Predictions of a model fitted to DFT (not first-principles results):

We ran ML-r²SCAN+rVV10 on Co(0001) on TaN-ended Ta2N(11−21) (ε-Fe2N structure) (remark: this method failed a lab check) and found that its work of interfacial separation per unit area is 4.24 J m⁻².

We ran ML-r²SCAN+rVV10 on the Ag(111)/C40-type VSi2(11−21) interface (remark: this method failed a lab check) and found that its work of interfacial separation per unit area is 2.06 J m⁻².